These calculated values have been blurred a little, so none is exact

Calculations on the hydrogen-tantalum pair (H$_\text{i}$–Ta$_\text{Hf}$) in o-HfO$_{2}$ in Pca2$_{1}$, No. 29 with approximate HSE06 (remark: some electrons of Ta_Hf–H_i(-6) may be the host's own; Ta_Hf–H_i(-6) may not be converged; some electrons of Ta_Hf(-5) may be the host's own; Ta_Hf(-5) may not be converged) yield a pairing energy (positive = bound) for n-type limit, E$_{F}$ = E$_{c}$ of -0.13 eV. With approximate HSE06, we obtain for the boron-aluminum pair (B$_\text{C}$–Al$_\text{C}$) in diamond (C) a pairing energy (positive = bound) for (Al$_\text{C}$-B$_\text{C}$)$^{2-}$ formed from Al$_\text{C}^{-}$ + B$_\text{C}^{-}$ of -3.16 eV. Calculations on the zinc-arsenic pair (Zn$_\text{Ga}$–As$_\text{N}$) in wurtzite GaN with approximate HSE06 (remark: As_N–Zn_Ga can rearrange into a lower defect) yield a pairing energy (positive = bound) for neutral pair from neutral constituents of 0.76 eV. Calculations on the nitrogen-gallium pair (N$_\text{As}$–Ga$_\text{As}$) in zinc-blende GaAs with approximate HSE06 yield an E$_{CBM}$ - E(0/−) of 1.03 eV. With approximate HSE06, we obtain for the nitrogen-carbon pair (N$_\text{O}$–C$_\text{Si}$) in low quartz (SiO$_{2}$) a pairing energy (positive = bound) for (C$_\text{Si}$-N$_\text{O}$)$^{0}$ formed from C$_\text{Si}^{0}$ + N$_\text{O}^{0}$ of 0.74 eV. Calculations on the oxygen-vacancy pair (O$_\text{i}$–V$_\text{Si}$) in diamond cubic Si with approximate HSE06 yield a pairing energy (positive = bound) for (V$_\text{Si}$-O$_\text{i}$)$^{-}$ formed from V$_\text{Si}^{-}$ + O$_\text{i}^{0}$ of 1.71 eV. Calculations on a scandium-site vacancy in C-type Sc$_{2}$O$_{3}$ with approximate HSE06 (remark: the host may rearrange around v_Sc(+2); the host may rearrange around v_Sc(+1); a lower state of v_Sc(+2) may be missing) yield an E(2+/+) - E$_{VBM}$ of 0.54 eV. With approximate HSE06, we obtain for N vacancy in Si2N2O in Cmc21 (remark: v_N can rearrange into a lower defect; at or just beyond a band edge in HSE06) an E(2−/3−) - E$_{VBM}$ of 6.45 eV. With approximate HSE06, we obtain for Cl migration by the vacancy mechanism in HfSiO4 in I41/amd (zircon-type, on O's site, paired with a vacancy of O, charge +1) (remark: At the highest saddle the closed shell isn't the lowest electronic state) a 3D migration barrier of 4.23 eV. With approximate HSE06, we obtain for C on O's site next to Y on Al's site in α-Al2O3 in R-3c a pairing energy (positive = bound) for (C$_\text{O}$-Y$_\text{Al}$)$^{3+}$ formed from C$_\text{O}^{3+}$ + Y$_\text{Al}^{0}$ of 0.92 eV. With approximate HSE06, we obtain for the nitrogen-lanthanum pair (N$_\text{O}$–La$_\text{Hf}$) in HfZrO$_{4}$ in Pc, No. 7 (ordered alloy) a pairing energy (positive = bound) for (La$_\text{Hf}$-N$_\text{O}$)$^{2+}$ formed from La$_\text{Hf}^{-}$ + N$_\text{O}^{3+}$ of 1.09 eV. Calculations on the vacancy-carbon pair (V$_\text{N}$–C$_\text{N}$) in wurtzite AlN with approximate HSE06 yield an E(3+/2+) - E$_{VBM}$ of 0.15 eV. With approximate HSE06, we obtain for O vacancy in rhombohedral LaAlO3 in R-3c an E(+/0) - E$_{VBM}$ of 3.78 eV. Calculations on the vacancy-phosphorus pair (V$_\text{Si}$–P$_\text{Si}$) in 4H-SiC in P6$_{3}$mc, No. 186 with approximate HSE06 (remark: P_Si–v_Si can rearrange into a lower defect; v_Si(-4) may not be converged; v_Si can rearrange into a lower defect) yield a pairing energy (positive = bound) for n-type limit, E$_{F}$ = E$_{c}$ of 1.77 eV. With approximate r2SCAN, we obtain for chlorine interstitial migration in BAs in F$\bar{4}$3m, No. 216 (zinc-blende, charge state +1) a 3D migration barrier of 1.95 eV. With approximate HSE06, we obtain for Y on La's site next to interstitial H in hexagonal La2O3 in P-3m1 a pairing energy (positive = bound) for Fermi level at the host's own trapped hole's level of 0.01 eV. Calculations on O on F's site next to a vacancy of Ca in CaF2 in Fm-3m with approximate HSE06 (remark: the host may rearrange around O_F–v_Ca(-1); O_F–v_Ca can rearrange into a lower defect; the host may rearrange around O_F(+1)) yield a pairing energy (positive = bound) for (O$_\text{F}$-V$_\text{Ca}$)$^{-}$ formed from O$_\text{F}^{+}$ + V$_\text{Ca}^{2-}$ of 1.93 eV. Calculations on boron interstitial migration in Si$_{3}$N$_{4}$ in P6$_{3}$/m, No. 176 (β-phase, charge state +1) with approximate r2SCAN yield an E$_{m}$ along [0 0 1] of 0.77 eV. Calculations on the vacancy-beryllium pair (V$_\text{Al}$–Be$_\text{Al}$) in zinc-blende AlAs with approximate HSE06 (remark: Be_Al–v_Al can rearrange into a lower defect; v_Al can rearrange into a lower defect) yield a pairing energy (positive = bound) for (Be$_\text{Al}$-V$_\text{Al}$)$^{2-}$ formed from Be$_\text{Al}^{-}$ + V$_\text{Al}^{-}$ of -0.12 eV. Calculations on F on O's site next to Si on In's site in bixbyite In2O3 in Ia-3 with approximate HSE06 yield a pairing energy (positive = bound) for (F$_\text{O}$-Si$_\text{In}$)$^{2+}$ formed from F$_\text{O}^{+}$ + Si$_\text{In}^{+}$ of 0.73 eV. Calculations on the nitrogen-nitrogen pair (N$_\text{S}$–N$_\text{S}$) in 2H-MoS$_{2}$ with approximate HSE06 yield a pairing energy (positive = bound) for (N$_\text{S}$-N$_\text{S}$)$^{0}$ formed from N$_\text{S}^{0}$ + N$_\text{S}^{0}$ of 0.63 eV. Calculations on chlorine interstitial migration in ZrO$_{2}$ in P2$_{1}$/c, No. 14 (monoclinic, charge state +1) with approximate HSE06 (remark: The r2SCAN search in 96 sites also met a path whose top is at only about 1.2 eV) yield an E$_{m}$ in the (1 0 0) plane of 1.54 eV. With approximate r2SCAN, we obtain for the phosphorus–vacancy pair moving on the germanium sublattice in Ge in Fd$\bar{3}$m, No. 227 (diamond-cubic, charge state -2, unpaired electrons: 1) (remark: At the lowest form or the saddle a carrier is only weakly bound, and spreads over much of the supercell) a 3D migration barrier of 0.9 eV. Calculations on the lithium-boron pair (Li$_\text{Mg}$–B$_\text{Mg}$) in periclase (MgO) with approximate HSE06 yield a pairing energy (positive = bound) for (B$_\text{Mg}$-Li$_\text{Mg}$)$^{+}$ formed from B$_\text{Mg}^{+}$ + Li$_\text{Mg}^{0}$ of 0.68 eV. With approximate HSE06, we obtain for the vacancy-chlorine pair (V$_\text{Se}$–Cl$_\text{Se}$) in sphalerite ZnSe (remark: the host may rearrange around Cl_Se–v_Se(+1)) an E$_{CBM}$ - E(3+/+) of 1.6 eV. Calculations on Zn migration by the vacancy mechanism in Ga2O3 in C2/m (β-phase, on Ga's site, paired with a vacancy of Ga, charge -4) with approximate r2SCAN (remark: The guest and the vacancy have formal charges of one sign, so they may repel, and be kept together only by the definition) yield an E$_{m}$ along [0 0 1] of 1.91 eV. With approximate HSE06, we obtain for the zinc-zinc pair (Zn$_\text{Ga}$–Zn$_\text{Ga}$) in zinc-blende GaP a pairing energy (positive = bound) for (Zn$_\text{Ga}$-Zn$_\text{Ga}$)$^{-}$ formed from Zn$_\text{Ga}^{-}$ + Zn$_\text{Ga}^{-}$ + h⁺ of 0.08 eV. Calculations on beryllium interstitial migration in GeO$_{2}$ in P3$_{1}$21, No. 152 (α-quartz, charge state +2) with approximate r2SCAN yield an E$_{m}$ along [0 0 1] of 0.56 eV. Calculations on a nitrogen–boron divacancy (V$_\text{N}$–V$_\text{B}$) in BN in F$\bar{4}$3m, No. 216 with approximate HSE06 (remark: v_N can rearrange into a lower defect) yield a pairing energy (positive = bound) for E$_{F}$ = E$_{v}$ + E$_{g}$/2 of 3.42 eV. With approximate HSE06, we obtain for Al on Zn's site next to Ga on Zn's site in InGaZnO4 in P2/m (an ordered alloy) a pairing energy (positive = bound) for (Al$_\text{Zn}$-Ga$_\text{Zn}$)$^{2+}$ formed from Al$_\text{Zn}^{+}$ + Ga$_\text{Zn}^{+}$ of -0.38 eV.